Estimates for ideal, clean interfaces

| Crystal | Theory | Remark | Ideal work of separation [J m⁻²] |
|---|---|---|---|
| Be(0001)/ζ-Fe2N-structured W2C(111) stack | estimated r2SCAN+rVV10 | this method has passed no lab check, and failed one on pairs that react | 3.2 |
| P21/c MoO2(010) on Fd-3m MgAl2O4(111) | estimated r2SCAN+rVV10 | this method failed a lab check: work of separation | 1.6 |
| CoSn(0001) grown on AuZn(100) | estimated r2SCAN+rVV10 | - | 3 |
| Li2O(111) grown on LaFeO3(110) | estimated r2SCAN+rVV10 | - | 0.9 |
| Sr2TiO4(001) grown on ZnAl2Se4(100) | estimated r2SCAN+rVV10 | - | 0.3 |
| Sr(10-10) grown on cubic C(110) | estimated r2SCAN+rVV10 | this method failed a lab check: work of separation | 2.6 |
| Hf3AlN(001) grown on ScPt(110) | estimated r2SCAN+rVV10 | - | 2.8 |
| AuSn4(010) grown on Ba3P14(010) | estimated r2SCAN+rVV10 | this method failed a lab check: work of separation | 0.5 |
| Pd(111) grown on Ni3Si(111) | estimated r2SCAN+rVV10 | - | 4.1 |
| LiPd(10-11) grown on Ti2AlN(0001) | estimated r2SCAN+rVV10 | - | 3.6 |
| I41/amd Sn(110) on Pm-3n Nb3Au(110) | estimated r2SCAN+rVV10 | - | 3.1 |
| Hf(0001) grown on Cr2AlC(10-10) | estimated r2SCAN+rVV10 | - | 3.3 |
| RbAgO(110) grown on MgI2(0001) | estimated r2SCAN+rVV10 | - | 0.2 |
| TbMg(110) grown on Nb2B3(010) | estimated r2SCAN+rVV10 | - | 2.8 |
| Pd2Ge(10-10) grown on CaO2(001) | estimated r2SCAN+rVV10 | this method failed a lab check: work of separation | 0.9 |
| I4/mmm CsAuCl3(001) on I-42d SiO2(100) | estimated r2SCAN+rVV10 | - | 0.7 |
| TiN(100) grown on AgGaS2(101) | estimated r2SCAN+rVV10 | this method failed a lab check: work of separation | 0.9 |
| F-43m InSb(111)A on Immm Na2PtO2(010) | estimated r2SCAN+rVV10 | - | 0.7 |
| CoSn2(110) grown on HfMo2(111) | estimated r2SCAN+rVV10 | - | 4.4 |
| I4/mcm Zr2Si(211) on Cmc21 ZrGeTe4(010) | estimated r2SCAN+rVV10 | this method failed a lab check: work of separation | 1.4 |
| HfMo2(110) grown on Ho(10-10) | estimated r2SCAN+rVV10 | - | 3.6 |
| Sr(111) on GeO2(0001) (quartz structure) | estimated r2SCAN+rVV10 | this method failed a lab check: a work of adhesion's change between two substrates | 1.4 |
| Cu(111) grown on Ti(10-11) | estimated r2SCAN+rVV10 | - | 4 |
| I4/mmm Mn2Au(110) on R-3m KYS2(0001) | estimated r2SCAN+rVV10 | this method failed a lab check: work of separation | 0.2 |